Surrogate-model predictions

estimated HSE06 predicts that Be on the Hf sublattice in the first coordination shell of the La_Hf substitutional defect in HfO2 in Pca21 (remark: shallow levels aren't counted) has a ε(-1/-3) above the valence band maximum of 1.97 eV.